# Values estimated by a neural network for materials that may not exist (not simulated directly)

When the (010) surface of Bi4TeS5 in Pmn21 is calculated with ML-r2SCAN+D4, the valence band maximum below the vacuum level is 5.7 eV.
We ran ML-DFT-r2SCAN on the (121) surface of ErAlO3 in Pnma (remark: 4f levels left out) and found that its valence band maximum below the vacuum level is 6.7 eV.
When the (01-12) surface of AlScCO in R-3m, #166 is calculated with ML-DFT-r2SCAN, the valence band maximum below the vacuum level is 3.6 eV.
When the (100) surface of Mo₅Cu₄O₁₇ in P-1, #2 is calculated with ML-DFT-r2SCAN, the valence band maximum below the vacuum level is 5.8 eV.
When the (100) surface of AgInSiTe4 in I-4 is calculated with ML-r2SCAN+rVV10, the valence band maximum below the vacuum level is 5.4 eV.
We ran ML-DFT-r2SCAN on the (310) surface of Cu₃CsS₂ in C2/m, #12 and found that its valence band maximum below the vacuum level is 3.4 eV.
We ran ML-DFT-r2SCAN on the (010) surface of Cu4GeSe4 in P21/c and found that its valence band maximum below the vacuum level is 4.9 eV.
When the (101) surface of cadmium titanate (CdTiO₃) in Pbca, #61 is calculated with ML-DFT-r2SCAN, the valence band maximum below the vacuum level is 6.6 eV.
When the (0001) surface of Be₄MgCN₂ in R-3m, #166 is calculated with ML-DFT-PBEsol, the valence band maximum below the vacuum level is 3.3 eV.
When the (110) surface of zinc aluminate (ZnAl₂O₄) in Imma, #74 is calculated with ML-r2SCAN+U+rVV10, the valence band maximum below the vacuum level is 6.3 eV.
We ran ML-DFT-r2SCAN on the (101) surface of Sr4As2S in I-42d and found that its valence band maximum below the vacuum level is 3.2 eV.
When the (001) surface of AlBa₂AsS₂ in Pnma, #62 is calculated with ML-DFT-r2SCAN, the valence band maximum below the vacuum level is 3.1 eV.
When the (102) surface of Ru₂TiO₇ in P2₁/c, #14 is calculated with ML-r2SCAN+rVV10, the valence band maximum below the vacuum level is 6.7 eV.
When the (20-1) surface of Pu₂O₂F₂ in C2/m, #12 is calculated with ML-DFT-r2SCAN, the valence band maximum below the vacuum level is 3.3 eV.
We ran ML-DFT-r2SCAN on the (001) surface of Ga₄Li₄Te₃SeS₄ in P-1, #2 and found that its valence band maximum below the vacuum level is 5.9 eV.
When the (100) surface of SnGeSi₂ in I-42d, #122 is calculated with ML-DFT-r2SCAN, the valence band maximum below the vacuum level is 4.9 eV.